Predictions of a model fitted to DFT (not calculations).

- Lu1 O7 Sc3 Sr1 in P-1: ML-r2SCAN+U average linear thermal expansion coefficient at room temperature 8.8 ×10⁻⁶ K⁻¹
- Ta11P3C4 in Pm-3n: ML-DFT (r2SCAN) average linear thermal expansion coefficient at room temperature 5.8 ×10⁻⁶ K⁻¹
- MgPd3 in Pm-3m: ML-DFT (r2SCAN) average linear thermal expansion coefficient at room temperature 13.7 ×10⁻⁶ K⁻¹
- LaAlUO6 in P312: ML-r2SCAN, quasi-harmonic to first order average linear CTE at room temperature (r2SCAN) 6.0 ×10⁻⁶ K⁻¹